ML-r2SCAN+rVV10 gives Ca4Hf3Si3Pb6O22 (P-6, #174) a formation enthalpy of -2.81 eV per atom.
ML-r2SCAN+rVV10 with HSE06 band edges gives a Ti(0001) contact on SnS(100) (remark: this method failed a lab check) an Ec − EF at the interface of 0.29 eV.